Rough figures, taken from calculations and perturbed at random

{"compound": "theta-Al2O3", "space_group": "C2/m", "system": "N_O-V_Al complex", "method": "approximate HSE06", "remark": "N_O–v_Al(+4) may not be converged; N_O–v_Al can rearrange into a lower defect; the host may rearrange around v_Al(+1)", "defect-pair binding energy for N_O(+3) + v_Al(+1) → N_O–v_Al(+4) [eV]": 6.28}